Predictions of a model fitted to DFT for possibly hypothetical materials.

ML-DFT-r2SCAN run on SrBa2Al2N4 (Cm) finished: static dielectric constant = 20.4